# ML estimates for real and hypothetical materials (not calculations)

Task: estimate the ML-r²SCAN result for LaCa3Pd8 [R3m].
Answer: shear modulus μ 38 GPa

Task: estimate the ML-r2SCAN+rVV10 result for SrHf4Se8 [#166].
Answer: shear modulus μ 28 GPa

Task: estimate the ML-r2SCAN+rVV10 result for CsSrMnCrP4S14 [#2].
Answer: shear modulus μ 11 GPa

Q: What does ML-r²SCAN give for La6N5F [#12]?
A: The shear modulus μ is 65 GPa.